Estimated by a model fitted to DFT

ML-predicted HSE06 predicts that Sn on Si's site next to a vacancy of N in β-Si3N4 (remark: shallow levels aren't counted) has a transition level above valence band (0/-1) of 2.73 eV.
ML-estimated HSE06 predicts that the nearest-neighbour configuration of the S_O substitutional defect and the Al-on-Ti substitution in rutile (TiO2) (remark: shallow levels aren't counted) has a location of ε(+1/-1) above the valence band edge of 1.64 eV.
ML-predicted HSE06 predicts that a complex of a carbon atom occupying a silicon site and niobium in place of one silicon atom in α-quartz SiO2 (remark: shallow levels aren't counted) has a ε(-1/-2) − E_V of 7.66 eV.
ML-predicted HSE06 gives the I_O-N_i pair in baddeleyite-type HfO2 (remark: shallow levels aren't counted) a thermodynamic charge transition level (+3/+2) from the valence band of 1.56 eV.
surrogate HSE06 predicts that a complex of one Mn atom in place of a host Cu atom and Sc substituting for Cu at nearest-neighbour separation in Cu2O (space group Pn-3m) (remark: shallow levels aren't counted) has a ε(+3/+2) above the valence band maximum of 0.33 eV.
ML-HSE06 gives the nearest-neighbour pair of the Zn_Y substitutional defect and the Si_O substitutional defect in cubic Y2O3 (space group Ia-3) (remark: shallow levels aren't counted) a thermodynamic +5/+3 level above the valence band of 2.05 eV.
estimated HSE06 predicts that the Si_As substitutional defect and substitutional Al on the B site side by side in zinc-blende BAs (remark: shallow levels aren't counted) has a 0/-1 thermodynamic level (from VBM) of 0.2 eV.
estimated HSE06 predicts that the nearest-neighbour configuration of Ti on the Si sublattice and Se substituting for Si in diamond cubic Si (remark: shallow levels aren't counted) has a thermodynamic charge transition level (+1/0) from the valence band of 0.75 eV.
ML-estimated HSE06 predicts that a H_i interstitial beside a vacant Si site in Si2N2O (space group Cmc21) (remark: shallow levels aren't counted) has a thermodynamic charge transition level (+1/0) from the valence band of 1.51 eV.
estimated HSE06 predicts that the Ta_Hf substitutional defect in the first coordination shell of the W-on-Hf substitution in HfZrO4 (space group Pc) (an ordered alloy) (remark: shallow levels aren't counted) has a -4/-5 level, VBM-referenced of 5.39 eV.
estimated HSE06 gives a complex of a gallium atom occupying a tellurium site and a tungsten atom occupying a zinc site in ZnTe (space group F-43m) (remark: shallow levels aren't counted) a ε(+1/0) above the valence band maximum of 0.94 eV.
ML-HSE06 predicts that Se on S's site next to Zr on W's site in bulk 2H-WS2 (remark: shallow levels aren't counted) has a -1/-2 thermodynamic level (from VBM) of 0.59 eV.
ML-HSE06 gives the Cu interstitial adjacent to K on the Al sublattice in α-Al2O3 (remark: shallow levels aren't counted) a transition level for +2/+1 relative to the VBM of 0.93 eV.
ML-HSE06 gives a vacancy on the Zn sublattice and substitutional La on the Ga site on neighbouring sites in InGaZnO4 (space group P2/m) (an ordered alloy) (remark: shallow levels aren't counted) a thermodynamic charge transition level (+1/0) from the valence band of 1.2 eV.
ML-predicted HSE06 predicts that La at a site normally held by In adjacent to Hf substituting for In in bixbyite In2O3 (remark: shallow levels aren't counted) has a transition level above valence band (+2/+1) of 0.12 eV.
estimated HSE06 gives the 1NN complex of a single Ga atom replacing Si with a single Hf atom replacing Si in 3C-SiC (remark: shallow levels aren't counted) a ε(0/-1) − E_V of 0.27 eV.
ML-estimated HSE06 gives a complex of manganese on the calcium site and a V_Ca vacancy in fluorite CaF2 (remark: shallow levels aren't counted) a -2/-3 thermodynamic level (from VBM) of 7.89 eV.
ML-estimated HSE06 gives one C atom in place of a host S atom and Te occupying one S site side by side in bulk 2H-MoS2 (remark: shallow levels aren't counted) a transition level above valence band (-1/-2) of 1.36 eV.
surrogate HSE06 gives a complex of a single Co interstitial and F occupying one C site at nearest-neighbour separation in C (space group Fd-3m) (remark: shallow levels aren't counted) a (+2/+1) level measured from the valence band maximum of 0.5 eV.
ML-HSE06 predicts that a complex of a F_i interstitial and a Fe_i interstitial in wurtzite GaN (space group P63mc) (remark: shallow levels aren't counted) has a ε(+1/0) − E_V of 1.49 eV.
surrogate HSE06 gives one La atom in place of a host B atom and the Li interstitial on neighbouring sites in h-BN (remark: shallow levels aren't counted) a +2/+1 ionization level above the VBM of 0.36 eV.
ML-predicted HSE06 gives Sc occupying one Zn site immediately neighbouring Mo at a site normally held by Zn in wurtzite ZnO (space group P63mc) (remark: shallow levels aren't counted) a transition level for +3/+2 relative to the VBM of 1.39 eV.
ML-HSE06 gives a complex of As at a N site and Ge on the Al site in wurtzite AlN (remark: shallow levels aren't counted) a E(+2/+1) − E_VBM of 0.55 eV.
estimated HSE06 gives the Re_Ga-Li_i pair in beta-Ga2O3 (space group C2/m) (remark: shallow levels aren't counted) a transition level for +3/+2 relative to the VBM of 2.13 eV.
surrogate HSE06 gives the 1NN complex of Ti at a site normally held by Ge with a single Ti atom replacing Ge in quartz-type GeO2 (remark: shallow levels aren't counted) a transition level above valence band (+1/0) of 0.6 eV.
ML-estimated HSE06 gives Se on the O sublattice adjacent to interstitial C in HfSiO4 (space group I41/amd) (remark: shallow levels aren't counted) a position of the -1/-2 level above the VBM of 4.78 eV.
surrogate HSE06 predicts that the nearest-neighbour pair of As at a site normally held by S and the C-on-S substitution in zinc-blende ZnS (remark: shallow levels aren't counted) has a +1/0 ionization level above the VBM of 0.93 eV.
ML-predicted HSE06 gives the 1NN complex of substitutional C on the O site with a single W atom replacing Sn in rutile SnO2 (remark: shallow levels aren't counted) a +6/+4 charge-state transition energy above the VBM of 0.84 eV.
ML-HSE06 predicts that a Ti_Ga substitution beside C replacing an As atom in zinc-blende GaAs (remark: shallow levels aren't counted) has a E(0/-1) − E_VBM of 0.98 eV.
ML-hybrid DFT (HSE06) predicts that a Ge vacancy paired with a vanadium interstitial in diamond-cubic germanium (remark: shallow levels aren't counted) has a transition level above valence band (+1/-1) of 0.09 eV.
estimated HSE06 gives a nitrogen atom occupying an oxygen site beside a cadmium atom occupying a zirconium site in monoclinic ZrO2 (space group P21/c) (remark: shallow levels aren't counted) a E(+6/+5) − E_VBM of 0.02 eV.
ML-HSE06 gives Al on Sc's site next to Nb on Sc's site in bixbyite Sc2O3 (remark: shallow levels aren't counted) a thermodynamic -1/-2 level above the valence band of 5.53 eV.